Machine-learning estimates

We ran an ML model of the study of a defect (r2SCAN, against HSE06's band edges) on the Fe(Al) defect in cubic ordered In0.75Al0.25P (P-43m) (remark: further charges may be stable) and found that its defect formation energy for a midgap Fermi level, minimized over the allowed atomic chemical potentials is 1.36 eV.
We ran ML-r2SCAN+rVV10 with HSE06 band edges on Fm-3m Al(111) on I4/mmm Ba3In2O6(001) (remark: this method failed a lab check) and found that its electron injection barrier is -0.36 eV.
When BaLa3Zr4Ni12B16 (P42/nmc) is calculated with ML-r²SCAN, the Drude plasma energy ħΩ_p is 2.40 eV.
We ran ML-r2SCAN+rVV10 on BL CrCuP2Se6 (remark: this method failed a lab check) and found that its W_sep is 0.274 J/m².
When Ni on Na's site in Na2Mn2Se3 (C2/c) is calculated with ML-HSE06 (remark: further charges may be stable), the transition level ε(0/−1) measured from the VBM is 2.40 eV.
We ran ML-r²SCAN on monoclinic C13H14O3S2 (P21) (temperature: 300 K) and found that its isotopically pure κph is 1.21 W/m·K.
We ran ML-r²SCAN on amorphous Zr91Ag6Ge3 oxide (remark: a learned potential made the glass) and found that its static k value is 23.6.
We ran ML-r2SCAN+rVV10 on Ga24.5Al12.2Ge2.8O60.6 glass (remark: a learned potential made the glass) and found that its material density is 4.60 g/cm³.
When monoclinic ZnGe2MoO8 (P2) is calculated with ML-r²SCAN, the εs is 22.0.
We ran ML-r2SCAN+rVV10 on trigonal BiGa2Mg2Sr4Te3 (P-3m1) and found that its heat of formation is -1.21 eV per atom.
When YF3(010) grown on trigonal SiO2(01-11) is calculated with ML-r2SCAN+rVV10 (remark: this method failed a lab check), the ideal work of separation is 1.25 J/m².
We ran ML-r2SCAN with HSE06's shift on germanium-phosphorus-tellurium-selenium glass (12 at.% Ge, 26 at.% P, 51 at.% Te and 11 at.% Se) (remark: a learned potential made the glass; this method failed a lab check) and found that its estimated Tauc optical gap is 0.67 eV.